Neural-network predictions for possibly hypothetical materials.

Within ML-r²SCAN+rVV10, a (10-17) slab of LaI3 in R-3 (from the bulk band edges) is found to have an ionization potential of 6.8 eV.